Surrogate-model predictions

zinc-blende boron nitride, substitutional bromine on the nitrogen site paired with substitutional zinc on the boron site by ML-HSE => association energy for Br_N^0 + Zn_B^1- ⇌ (Br_N–Zn_B)^1- (positive means attraction) 0.83 eV
c-In2O3, (Re_In–Sr_In) defect complex by ML-estimated HSE => association energy for Re_In^4+ + Sr_In^1- ⇌ (Re_In–Sr_In)^3+ (positive means attraction) 1.55 eV
α-Al2O3, (Li_Al–F_i) defect complex by surrogate HSE => association energy for Li_Al^1+ + F_i^0 ⇌ (Li_Al–F_i)^1+ (positive means attraction) 1.5 eV
wurtzite ZnO (P63mc), (Cl_i–Zn_i) defect complex by ML-HSE => association energy for Cl_i^1+ + Zn_i^2+ ⇌ (Cl_i–Zn_i)^3+ (positive means attraction) -0.78 eV
2H-WSe2 (P63/mmc), Ge on W's site next to a vacancy of W by estimated HSE => association energy for Ge_W^0 + V_W^0 ⇌ (Ge_W–V_W)^0 (positive means attraction) 0.58 eV
zinc-blende InP, (B_In–Lu_In) defect complex by ML-estimated HSE => association energy for B_In^0 + Lu_In^0 ⇌ (B_In–Lu_In)^0 (positive means attraction) 0.08 eV
cubic GaP, (Mg_Ga–F_i) defect complex by ML-estimated HSE => association energy for Fermi level at the valence band maximum (positive means attraction) 0.89 eV
wurtzite AlN, (As_N–Li_Al) defect complex by ML-HSE => association energy for As_N^1+ + Li_Al^1- ⇌ (As_N–Li_Al)^0 (positive means attraction) 2.79 eV